According to ML-DFT-r2SCAN, monoclinic LiBaPuO<sub>5</sub> (C2/c) has a hole mass of 3.4 m_e.
At the ML-DFT-r2SCAN level, monoclinic Tl<sub>2</sub>Te<sub>2</sub>O<sub>3</sub> (P2<sub>1</sub>/c) shows a hole mass of 1.46 m_e.
According to ML-r2SCAN+U, cubic Ca<sub>2</sub>VSbO<sub>6</sub> (Fm-3m) has a hole mass of 5.0 m_e.
At the ML-r2SCAN+rVV10 level, AgNbBr6 (C2/m) shows a hole mass of 1.13 m_e.